Machine-learning estimates, not calculations

[surrogate r²SCAN+rVV10] film of α-Tl(10-10) on MgCu2-type YNi₂(111): work of separation per unit area = 2.3 J/m²
[surrogate r²SCAN+rVV10] P6/mmm YSi2(10-10) on Im-3m Ta(110): work of separation per unit area = 3.82 J/m²
[surrogate r²SCAN+rVV10] film of rhombohedral Ni₃Se₂(01-12) on B1 ErAs(100): work of separation per unit area = 0.88 J/m²
[surrogate r²SCAN+rVV10] film of γ-Ni(111) on orthorhombic PbCl₂(100) (remark: this method failed a lab check: work of separation): work of separation per unit area = 0.99 J/m²
[surrogate r²SCAN+rVV10] film of β-DyH₂(111) on β-TeO₃(0001) (remark: this method failed a lab check: work of separation): work of separation per unit area = 5.38 J/m²
[surrogate r²SCAN+rVV10] I4/mcm Fe2B(001) on Fm-3m TbAs(100): work of separation per unit area = 2.55 J/m²
[surrogate r²SCAN+rVV10] Fd-3m YIr2(111) on I4122 CdAs2(100) (remark: this method failed a lab check: work of separation): work of separation per unit area = 2.96 J/m²
[surrogate r²SCAN+rVV10] film of hexagonal AlB₂(10-12) on orthorhombic NdBO₃(011) (remark: this method failed a lab check: work of separation): work of separation per unit area = 1.24 J/m²
[surrogate r²SCAN+rVV10] C-ended Ti₃AlC(001)/Rh(111) interface (remark: this method has passed no lab check, and failed one on pairs that react): interface separation energy = 4.66 J/m²
[surrogate r²SCAN+rVV10] film of B2 NdCd(100) on cubic TaC(100): work of separation per unit area = 2.19 J/m²
[surrogate r²SCAN+rVV10] film of tetragonal WB(112) on orthorhombic NbB(111): work of separation per unit area = 5.1 J/m²
[surrogate r²SCAN+rVV10] film of body-centered cubic Mo(111) on trigonal Pr₂O₂S(01-11) (remark: this method failed a lab check: work of separation): work of separation per unit area = 1.67 J/m²